Estimated by a model fitted to DFT

[ML-predicted HSE06] wurtzite gallium nitride, vacancy-vacancy pair (VN–VN): binding energy (positive if they attract) (between neutral defects) = 1.07 eV
[ML-predicted HSE06] antiferrodistortive strontium titanate, Ge-P pair (GeTi–PSr): binding energy (positive if they attract) (between neutral defects) = -0.04 eV
[ML-predicted HSE06] beta-Ga2O3 in C2/m, Zn on Ga's site next to interstitial Ni: binding energy (positive if they attract) (Zn_Ga(-1) + Ni_i(0) → Zn_Ga–Ni_i(-1)) = 0.39 eV
[ML-estimated HSE06] zinc telluride (ZnTe) in F-43m, Ta-Cl pair (Ta(Zn)–Cl(i)): binding energy (positive if they attract) (between neutral defects) = 1.94 eV
[ML-estimated HSE06] alpha-Al2O3 in R-3c, Ga on Al's site next to Li on Al's site: binding energy (positive if they attract) (Ga_Al(0) + Li_Al(+2) → Ga_Al–Li_Al(+2)) = -0.04 eV
[ML-predicted HSE06] monoclinic hafnium oxide, F-La pair (FO–LaHf): binding energy (positive if they attract) (F_O(+1) + La_Hf(-1) → F_O–La_Hf(0)) = 0.56 eV
[estimated HSE06] 4H-silicon carbide, Ga-Pt pair (GaSi–PtSi): binding energy (positive if they attract) (Ga_Si(-1) + Pt_Si(0) → Ga_Si–Pt_Si(-1)) = 0.08 eV
[ML-estimated HSE06] tungstenite (tungsten disulfide) in P63/mmc, Cd-vacancy pair (CdW–VS): binding energy (positive if they attract) (Cd_W(0) + v_S(0) → Cd_W–v_S(0)) = 1.49 eV